Machine-learning estimates, not calculations

ReO3-type ScF3(100) on top of cubic ZnSe(100); ML-predicted r²SCAN+rVV10; work of separation (WoS) 0.91 J m⁻²
orthorhombic perovskite SrNbO3(010) on top of CuAu-I-type MnPt(001); ML-predicted r²SCAN+rVV10; work of separation (WoS) 3.35 J m⁻²
cubic La(110) on top of rhombohedral HgIn(11-20); ML-predicted r²SCAN+rVV10; work of separation (WoS) 2.42 J m⁻²
tetragonal FePt(001) on top of rhombohedral Ni3C(11-23); ML-predicted r²SCAN+rVV10; work of separation (WoS) 4.56 J m⁻²
La(001) bonded to MnP-type NiSi(011); ML-predicted r²SCAN+rVV10 (remark: this method has passed no lab check, and failed one on pairs that react); interfacial cleavage energy 3.06 J m⁻²
hexagonal MoC(10-10) on top of MgCu2-type YNi2(110); ML-predicted r²SCAN+rVV10; work of separation (WoS) 4.73 J m⁻²
RuAl(110) bonded to MnP-type PdSi(011); ML-predicted r²SCAN+rVV10 (remark: this method has passed no lab check, and failed one on pairs that react); interfacial cleavage energy 3.12 J m⁻²
Fm-3m Pt(111) on Fm-3m Na2S(111); ML-predicted r²SCAN+rVV10 (remark: this method failed a lab check: work of separation); work of separation (WoS) 0.75 J m⁻²
Fm-3m CaF2(110) on R-3m Sb2Te3(0001); ML-predicted r²SCAN+rVV10; work of separation (WoS) 0.27 J m⁻²
body-centered cubic Na(110) on top of monoclinic Nb2Se3(10-1); ML-predicted r²SCAN+rVV10; work of separation (WoS) 1.16 J m⁻²
L12 VRh3(100) on top of tetragonal La2O2Te(102); ML-predicted r²SCAN+rVV10 (remark: this method failed a lab check: work of separation); work of separation (WoS) 1.38 J m⁻²
tetragonal FePt(101) on top of tetragonal AgInSe2(110); ML-predicted r²SCAN+rVV10 (remark: this method failed a lab check: work of separation); work of separation (WoS) 1.53 J m⁻²
D0a Cu3Al(001) on top of hexagonal LaCu2(0001); ML-predicted r²SCAN+rVV10; work of separation (WoS) 2.81 J m⁻²
Pm-3m SrHg(110) on P4/nmm SrTiN2(001); ML-predicted r²SCAN+rVV10 (remark: this method failed a lab check: work of separation); work of separation (WoS) 0.72 J m⁻²
cubic CaO(100) on top of rhombohedral MgCN2(01-12); ML-predicted r²SCAN+rVV10; work of separation (WoS) 0.8 J m⁻²
hexagonal TaB2(0001) on top of orthorhombic SnS(100); ML-predicted r²SCAN+rVV10 (remark: this method failed a lab check: work of separation); work of separation (WoS) 2.19 J m⁻²